Learned estimates of DFT results for known or invented materials:

| crystal | symmetry | system | theory | heat of solution from its element [eV] |
|---|---|---|---|---|
| cubic niobium | Im-3m | Ga at infinite dilution | ML-r2SCAN | -0.79 |
| rhombohedral indium | R-3m | V at infinite dilution | ML-r2SCAN+rVV10 | 1.03 |
| cubic molybdenum | Im-3m | S at infinite dilution | ML-r2SCAN | 1.24 |
| rhombohedral phosphorus | R-3m | Cu at infinite dilution | ML-r2SCAN+rVV10 | 0.88 |
| hexagonal zirconium | P6₃/mmc | In at infinite dilution | ML-r2SCAN | -0.91 |
| cubic tin | Fd-3m | Pt at infinite dilution | ML-r2SCAN | 0.07 |
| cubic manganese | Fm-3m | Sr at infinite dilution | ML-r2SCAN | 3.30 |
| cubic rhodium | Im-3m | Ni at infinite dilution | ML-r2SCAN | 0.12 |
| A15 tungsten | - | Pd at infinite dilution | ML-r2SCAN | 0.66 |
| bcc chromium | - | S at infinite dilution | ML-r2SCAN | 1.29 |